Surrogate-model predictions

* AlN (P63mc), Cr migration by the interstitial mechanism, wurtzite, charge +2: ML-r2SCAN meta-GGA migration barrier 2.33 eV